# Output of a DFT surrogate for known or invented materials

According to ML-HSE06+SOC, the GaAs1−xPx (x = 0.0625)/In0.375Al0.5Ga0.125As0.875P0.125 heterojunction, pseudomorphic on GaAs0.6875P0.3125(001) (remark: this method failed a lab check) has a valence band lineup (GaAs0.9375P0.0625 measured from In0.375Al0.5Ga0.125As0.875P0.125) of 0.16 eV.
According to ML-HSE06+SOC, the InxAl1−xAs (x = 0.75)/In0.625Al0.375As0.8125Sb0.1875 heterojunction, pseudomorphic on GaAs(001) (remark: this method failed a lab check) has a valence band lineup (In0.75Al0.25As measured from In0.625Al0.375As0.8125Sb0.1875) of -0.22 eV.
According to ML-HSE06+SOC, the AlxGa1−xAs (x = 0.5)/In0.1875Al0.25Ga0.5625As0.3125Sb0.6875 heterojunction, pseudomorphic on Zn0.125Cd0.875Se(001) (remark: this method failed a lab check) has a valence band lineup (Al0.5Ga0.5As measured from In0.1875Al0.25Ga0.5625As0.3125Sb0.6875) of -0.43 eV.
According to ML-HSE06+SOC, the InxGa1−xSb (x = 0.5)/InxGa1−xSb (x = 0.25) heterojunction, pseudomorphic on GaP(001) (remark: this method failed a lab check) has a valence band lineup (In0.5Ga0.5Sb measured from In0.25Ga0.75Sb) of 0.09 eV.